At the ML-DFT-r2SCAN level, Ca–Pb–Si metallic glass (57 at.% Ca, 24 at.% Pb and 19 at.% Si) (remark: a learned potential made the glass) shows a density of 3.81 g/cm³.

At the ML-r2SCAN+rVV10 level, a-InSnPbOx (In:Sn:Pb = 53:34:13) (remark: a learned potential made the glass) shows a density of 6.94 g/cm³.

At the ML-r2SCAN+rVV10 level, a-Ge–Se–S (40 at.% Ge, 7 at.% Se and 53 at.% S) (remark: a learned potential made the glass) shows a density of 3.32 g/cm³.

According to ML-r2SCAN+rVV10, amorphous In68Ge23Y9 oxide (remark: a learned potential made the glass) has a density of 6.21 g/cm³.